Estimates, from a fitted model

Among its properties, Ir0.84Ru0.06W0.05Os0.05 has an ML-estimated Debye temperature of 300 K.
The ML-estimated Debye temperature Θ_D of CaNiSe is on the order of 299 K.
Co0.9Cu0.1 has an ML-estimated Debye temperature of 470 K.
Pd8Cu0.4Mn0.6 / ML-estimated Debye characteristic temperature / 285 K
ML-estimated characteristic Debye temperature [Ta2.47V2.53Si3] = 540 K
For the model, V0.9Mn0.1 gets an ML-estimated Debye temperature of 448 K.
In Ca7Ir3, ML-estimated Debye temperature θ_D is 255 kelvin.
B2IrZr2 displays an ML-estimated Debye temperature of 531 kelvins.